Within ML-r²SCANh, Li4Sr2MgSi2N6 [C2/m] is found to have an electronic permittivity of 4.36.
Th2In4SnGe4Ru4 [C2/m] was studied in ML-r2SCAN, where its energy of formation equals -0.43 eV per atom.